Predictions of a model fitted to DFT for materials that may not exist

Ra<sub>2</sub>VO<sub>3</sub>F (Pmmn, no. 59) by ML-r2SCAN+U → hole effective mass 8 mₑ
NiGa<sub>2</sub>MoO<sub>6</sub> (C2/c, no. 15) by ML-r2SCAN+U → hole effective mass 9 mₑ
Cd<sub>2</sub>MnO<sub>4</sub> (Pcca, no. 54) by ML-r2SCAN+U+rVV10 → hole effective mass 2.1 mₑ
C9H5AsS2 (P21/c) by ML-r2SCAN+rVV10 → hole effective mass 5 mₑ
MgCl<sub>2</sub> (R3m, no. 160) by ML-r2SCAN+rVV10 → hole effective mass 2.4 mₑ
MnS<sub>2</sub>O<sub>6</sub>F<sub>2</sub> (P-3, no. 147) by ML-r2SCAN+U → hole effective mass 9 mₑ
KBiMgSe<sub>3</sub> (P2<sub>1</sub>/m, no. 11) by ML-r2SCAN+rVV10 → hole effective mass 1.3 mₑ
C<sub>22</sub>H<sub>16</sub>Fe<sub>2</sub>O<sub>8</sub> (P-1, no. 2) by ML-r2SCAN+rVV10 → hole effective mass 28 mₑ